# Surrogate-model predictions for real and hypothetical materials (not first-principles results)

Q: What does ML-DFT (r2SCAN) give for Ca3Mg3Zn2O8 in Cm (at 300 K)?
A: The lattice thermal conductivity κl in the c direction is 5.2 W/m-K.

Task: estimate the ML-DFT (r2SCAN) result for Ba3Ta3As2PO18 in P-1.
Answer: vibrational free energy F_vib at T = 298 K 37 meV/atom

Task: estimate the ML-r2SCAN+rVV10 result for Ga(N3)2 in P21/c.
Answer: vibrational free energy F_vib at T = 100 K 106.8 meV/atom

Q: What does ML-r2SCAN shifted to the HSE06 gap give for Cu3 S3 Sc1 in R-3, no. 148?
A: The ordinary refractive index at 589 nm is 3.56.

Task: estimate the ML-r2SCAN+rVV10 result for Pm-3m Ni3Ge(110) on Pca21 HfO2(100).
Answer: minimum distance across the interface d_min 1.91 Å

Task: estimate the ML-DFT (r2SCAN) result for Bi1 C5 Li4 Sn1 Zr2 in P3m1, no. 156.
Answer: imaginary part of the interband dielectric function at 1.25 eV 10.3

Q: What does ML-DFT (r2SCAN) give for B2 Ni1 O5 Zn1 in C2, no. 5?
A: The frequency of the most intense IR-active phonon is 1246 cm-1.

Q: What does ML-DFT (r2SCAN) give for Mg1 O6 Sr2 Te1 in Fm-3m, no. 225?
A: The Eb (electron polaron) is 135 meV.

Q: What does ML-r2SCAN + SOC give for B2 Sn1 Te4 in P4/nbm, no. 125?
A: The spin-splitting energy ΔE (CB) is 0.0 meV.

Q: What does ML-r2SCAN+rVV10 give for Ba8 Se3 Sr6 Te11 in P-4m2, no. 115?
A: The mean sound speed is 2.27 km/s.

Task: estimate the ML-DFT (r2SCAN) result for Ta2O2(W2O5)(WO3)2 in Pc.
Answer: pressure coefficient of the band gap dE_g/dP -4 meV/GPa

Q: What does ML-r2SCAN shifted to the HSE06 gap give for K3B6O10Cl (KBOC) in R3m, no. 160?
A: The refractive index along the c axis at 589 nm is 1.56.